# Estimates from a network trained on simulations for real and hypothetical materials (not first-principles results)

compound & space group & case & functional & result \\
\hline
MgNb$_{6}$Fe$_{4}$O$_{20}$ & P4$_{2}$/mnm & temp. 300 K & ML-r²SCAN+U & isotopically pure κ$_{ph}$ 3.22 W/m-K \\
MgGa$_{2}$SnAs$_{4}$ & Pc & - & ML-r²SCAN+rVV10 & Tr(κ$_{L}$)/3 of the isotopically pure material at 300 K (BTE, r2SCAN functional) 14.9 W/m-K \\
C₁₃H₁₃AgN₂O₂S & P-1 & - & ML-r²SCAN & Tr(κ$_{L}$)/3 of the isotopically pure material at 300 K (BTE, r2SCAN functional) 1.15 W/m-K \\
Mg$_{4}$ZnNiO$_{6}$ & Cmm2 & temp. 300 K & ML-r²SCAN & isotopically pure κ$_{ph}$ 22.7 W/m-K \\